Predictions of a model fitted to DFT for possibly hypothetical materials (not calculations):

ML-r²SCAN+rVV10 with HSE06 band edges run on chromium(100) (Im-3m)/BaZrN2(001) (P4/nmm) contact (remark: this method failed a lab check) finished: electron barrier = 0.0 eV
ML-r²SCAN+rVV10 with HSE06 band edges run on P-6m2 WN(10-12) on Cm AlGa3N4(010) [wurtzite (11-20)] (remark: this method failed a lab check) finished: electron barrier = 1.3 eV